Machine-learning estimates for possibly hypothetical materials

When a-In₀.₃₇P₀.₂₉Ga₀.₂₇Si₀.₀₇O₁.₈₂ is calculated with ML-r2SCAN (remark: a learned potential made the glass), the static dielectric constant is 10. We ran ML-r2SCAN on hexagonal CaPd₃Al₂ (P6/mmm, No. 191) and found that its estimated band gap is 0.0 eV.